| Formula | Space group | Method | Result |
|---|---|---|---|
| SrRh(AsO4)2 | C2/m | ML-r²SCAN | mh 4 mₑ |
| orthorhombic K2YbWO4(AsO4) | Ibca | ML-r²SCAN | mh 25 mₑ |
| monoclinic NaRbMnCl4 | P2_1/m | ML-r2SCAN+U+rVV10 | mh 3.1 mₑ |
| hexagonal NaAs4O6At | P6/mmm | ML-r2SCAN+rVV10 | mh 0.8 mₑ |
| tetragonal CuB2P5 | I-42m | ML-HSE06 with spin-orbit coupling where it matters, averaged at 300 K, over all directions | direction-averaged hole mass from HSE06 0.4 mₑ |
| monoclinic Na3Ni2RuO6 | C2/m | ML-r2SCAN+U | mh 5 mₑ |
| orthorhombic CsLiHfS3 | Cmcm | ML-HSE06 with spin-orbit coupling where it matters, averaged at 300 K, over all directions | direction-averaged hole mass from HSE06 0.8 mₑ |
| tetragonal CdIn2S4 (cadmium indium sulfide) | I-4 | ML-r2SCAN+rVV10 | mh 1.1 mₑ |
| monoclinic InHf3N5 | P2_1/m | ML-r²SCAN | mh 0.9 mₑ |
| triclinic Ba2SrMgP2O9 | P-1 | ML-r²SCAN | mh 7 mₑ |
| rhombohedral NaCo2TeO6 | R3 | ML-r²SCAN | mh 10 mₑ |
| monoclinic C5H4AgN2O6Re | P2_1/c | ML-r2SCAN+rVV10 | mh 8 mₑ |